{"compound": "crystalline MoAlN2 on a hafnium oxide substrate, interfacial oxygen 4.5 nm⁻²", "method": "ML-r2SCAN", "remark": "a learned potential made the glass; this method failed a lab check", "EWF [eV]": 4.7}
{"compound": "crystalline Ni3Ti on an alumina substrate, interfacial oxygen 2 nm⁻²", "method": "ML-r2SCAN", "remark": "a learned potential made the glass; this method failed a lab check", "EWF [eV]": 4.3}
{"compound": "crystalline BeYN2 on an alumina substrate", "method": "ML-r2SCAN", "remark": "a learned potential made the glass; this method failed a lab check", "EWF [eV]": 3.7}
{"compound": "Mg3Zr on amorphous HfSiO4", "method": "ML-r2SCAN", "remark": "a learned potential made the glass; this method failed a lab check", "EWF [eV]": 3.7}
{"compound": "Fe3Mn on an alumina substrate", "method": "ML-r2SCAN", "remark": "a learned potential made the glass; this method failed a lab check", "EWF [eV]": 4.3}
{"compound": "PtRh on a hafnium oxide substrate", "method": "ML-r2SCAN", "remark": "a learned potential made the glass; this method failed a lab check", "EWF [eV]": 4.9}
{"compound": "Bi3In on an alumina substrate", "method": "ML-r2SCAN", "remark": "a learned potential made the glass; this method failed a lab check", "EWF [eV]": 4.2}
{"compound": "largely disordered Hf3Ba on amorphous ZrO2", "method": "ML-r2SCAN", "remark": "a learned potential made the glass; this method failed a lab check", "EWF [eV]": 3.5}
{"compound": "CaRu on amorphous HfO2", "method": "ML-r2SCAN", "remark": "a learned potential made the glass; this method failed a lab check", "EWF [eV]": 3.3}
{"compound": "crystalline Os3Pb on a zirconia substrate", "method": "ML-r2SCAN", "remark": "a learned potential made the glass; this method failed a lab check", "EWF [eV]": 4.4}
{"compound": "crystalline Mo3TaN4 on a silica substrate", "method": "ML-r2SCAN", "remark": "a learned potential made the glass; this method failed a lab check", "EWF [eV]": 3.7}
{"compound": "crystalline Ca3Pt on amorphous ZrO2 with 4.5 O/nm² between them", "method": "ML-r2SCAN", "remark": "a learned potential made the glass; this method failed a lab check", "EWF [eV]": 3.5}
{"compound": "ScZr on a silica substrate", "method": "ML-r2SCAN", "remark": "a learned potential made the glass; this method failed a lab check", "EWF [eV]": 3.4}
{"compound": "Ir3Mg on a silica substrate", "method": "ML-r2SCAN", "remark": "a learned potential made the glass; this method failed a lab check", "EWF [eV]": 3.7}
{"compound": "Bi3Ga on a hafnium oxide substrate", "method": "ML-r2SCAN", "remark": "a learned potential made the glass; this method failed a lab check", "EWF [eV]": 4.2}
{"compound": "crystalline W3Al on an alumina substrate", "method": "ML-r2SCAN", "remark": "a learned potential made the glass; this method failed a lab check", "EWF [eV]": 4.2}